## BiCoVO5 in P-1
ML-r2SCAN+U results
CBM effective mass: 4 m₀

## BaMg₂ZnIn₂O₇ in Pm, No. 6
ML-DFT (r2SCAN) results
CBM effective mass: 0.3 m₀